| formula | space group | case | functional | result |
|---|---|---|---|---|
| Fm-3m SrO(100) on P63/mmc WSe2(0001) | - | - | ML-r2SCAN+rVV10 with HSE06 band edges | conduction band offset of SrO with respect to WSe₂ 3.23 eV |
| tetragonal Li₅BN₄ | P4/mmm, No. 123 | - | ML-r2SCAN | bulk modulus (K) 75 GPa |
| tetragonal Cs₂SBr₆ | I4/m, No. 87 | - | ML-r2SCAN+rVV10 | vibrational Helmholtz energy A_vib at 200 K -26.0 meV atom⁻¹ |
| tetragonal Sc₃TiGa₄ | P4/mmm, No. 123 | - | ML-r2SCAN | net magnetic moment μ 0.001 μB per atom |
| orthorhombic Rb₁₂Zr₃TiSi₁₅O₄₄ | Immm, No. 71 | - | ML-r2SCAN | Fröhlich coupling constant α for holes 13.3 |
| Sn3La | P-4m2 | neutral Sn vacancy, Sn-rich | ML-r2SCAN | formation energy before relaxation 0.75 eV |
| tetragonal SrPdIn₃ | I4mm, No. 107 | - | ML-r2SCAN | imaginary dielectric function ε_2 (interband only) at 0.75 eV 29.2 |
| hexagonal Sr₃GaN₃(0001)/hexagonal BeO(10-10) junction | - | - | ML-r2SCAN+rVV10 | interface dipole Δ -1.56 eV |
| fluorite ThO₂(111)/tetragonal MgF₂(101) junction | - | - | ML-r2SCAN+rVV10 | interface dipole Δ -0.90 eV |
| tetragonal Nb₃MgRu₂ | P4/mmm, No. 123 | - | ML-r2SCAN | Debye temperature θ_D from the average phonon frequency 351 K |
| cubic Sc₄ZnGa₁₂ | Im-3m, No. 229 | - | ML-r2SCAN | imaginary dielectric function ε_2 (interband only) at 1 eV 57 |
| rhombohedral LiCrSe₂ | R3m, No. 160 | - | ML-HSE06 | R (below E_g) 0.238 |